A fitted model's guesses for possibly hypothetical materials

At the ML-r²SCAN level, Al2In3GaN6 in R-3m shows a vibrational free energy at 600 K of -38 meV/atom.
At the ML-r²SCAN level, SrSnZrO5 in C2/c shows a vibrational free energy at 600 K of -65 meV/atom.
At the ML-r²SCAN level, Nd2MoO6 in C2/c shows a vibrational free energy at 600 K of -60 meV/atom.
According to ML-r2SCAN+rVV10, Li2BeTe2 in Ibam has a vibrational free energy at 600 K of -132 meV/atom.